All values below are estimates from a machine-learned model of what the named method would give, not calculations or measurements. Some random noise has been added.

Density functional theory with ML-HSE06 puts the pair dissociation energy (energy needed to split the neutral pair into isolated neutral defects) for the nearest-neighbour configuration of a single Zn interstitial and substitutional Mg on the B site in cubic BN at about 5.7 eV.
The ML-r2SCAN value of the interface segregation energy (lowest-energy interface site minus semiconductor bulk site) for interstitial Au sitting between the PtGa2 (fluorite type) film and the Ge(111) surface (remark: an idealized interface) is -1.82 eV.
Property: cluster binding energy (isolated neutral vacancy and dopants minus the neutral cluster); system: a vacancy decorated with three Al and one S on adjacent substitutional sites in Ge; ML-HSE06 value: 3.4 eV.
The table lists the ML-HSE06 binding energy (neutral pair relative to its separate neutral parts, positive if bound) for the first-neighbour pair formed by Sn occupying one Si site and a vacancy left by a missing Si atom in SiC (P63mc) as 0.29 eV.
The ML-r2SCAN data give the interface segregation energy for substitutional As at the interface of Mo3Si (A15) on Si(111) (remark: an idealized interface) as -0.4 eV.
Note on a film of Cr(110) on α-cristobalite-type SiO2(101) with N at 4.9 atoms per nm² at the interface (remark: this method failed a lab check: a work of adhesion's change between two substrates): relaxed separation work (lower of the values for leaving the impurity on the film or on the substrate) with ML-r2SCAN+rVV10 is 0.2 J/m2.
The short answer is that the ML-r2SCAN+rVV10 work of separation for the interface between Ag(111) and rhombohedral MoB2-type MoB2(01-12) containing C at an areal density of 4.6 nm^-2 (remark: this method has passed no lab check, and failed one on pairs that react) is about 1.72 J/m².
